Answer: the room-temperature ML-estimated volume per atom V₀ of C3Cl3CsMnO3 is 23.0 Å³/atom.
Answer: the room-temperature ML-estimated volume per atom V₀ of CrCuO4Zr is 11.49 Å³/atom.
Answer: the room-temperature ML-estimated volume per atom V₀ of I2Mn3O8Sr4 is 17.89 Å³/atom.
Answer: the room-temperature ML-estimated volume per atom V₀ of Ag4Cs2Te8TiTl2 is 37.4 Å³/atom.
Answer: the room-temperature ML-estimated volume per atom V₀ of Lu2Se5Si is 23.7 Å³/atom.
Answer: the room-temperature ML-estimated volume per atom V₀ of Na6Tl2Bi3 (C2/c) is 29.5 Å³/atom.
Answer: the room-temperature ML-estimated volume per atom V₀ of CaFMnSb is 20.9 Å³/atom.
Answer: the room-temperature ML-estimated volume per atom V₀ of ClF2Mn5 is 13.62 Å³/atom.
Answer: the room-temperature ML-estimated volume per atom V₀ of Ni2Si3 is 12.81 Å³/atom.
Answer: the room-temperature ML-estimated volume per atom V₀ of NaTl2Br5 is 33.0 Å³/atom.
Answer: the room-temperature ML-estimated volume per atom V₀ of CoMn34O4 (No. 166) is 12.35 Å³/atom.